Estimates, from a fitted model

For each compound: ML-estimated refraction index; ML-estimated bandgap [electron volts]
NdO₈V₂Y 2.00 3.56
Cr₃H₈N₂O₁₂Zn₂ 1.79 2.93
Mg4Mo7H8N2O26 1.79 3.66
BaCoF5 1.55 2.92
LiAg(CN)2 1.66 4.07
EuS₃Si 2.28 2.36
O₅PRbZr 1.73 5.32
As₂H₅ScSe₉ 2.64 1.72
CoH8N2F4 1.47 4.33
BrO₂S₂Yb₃ 2.26 2.38
CaH₁₂I₂O₆ 1.63 4.46
KPSr 2.60 1.33
HfS₄Si 2.54 2.91
Ca₀.₉₅Ba₀.₀₅MgC₂O₆ 1.64 6.84
As₂O₆Sr 1.78 5.09
O₈SnSrV₂ 1.90 2.78
Cl₃HZn 1.63 6.59
AsH₂NaO₄ (I4̄2d, tetragonal) 1.54 5.20
KFe(TiO3)2 2.18 2.19
F₆Rb₂Ti 1.46 5.92
Zn0.2Cd0.8GeP2 3.27 1.82
BrCu₄HO₆ 2.14 2.05
F₄NO₃V 1.59 3.43
Cs₂Mo₃Ni₂O₁₂ 1.83 2.72
MnH₄CNCl₆ 1.65 4.14
Sr₀.₅₁Cu₀.₄₉Ti₂O₅ 2.33 2.09
Cl₈Co₃H₁₈HgP₆ 1.83 3.09
Ag₂CdI₄ 2.12 3.06
LaW2P3O15 (P212121) 1.85 3.87
Pd6C2Se3I8 2.83 1.57
Zr₀.₉₇K₀.₀₃O₂ 2.20 5.46
B₂O₁₄S₂Zn₅ 1.68 5.47